Estimates from a network trained on simulations (not simulated directly):

ML-r2SCAN and PBEsol+U run on Cu2LuO4 (No. 88) finished: ε(0) = 14.9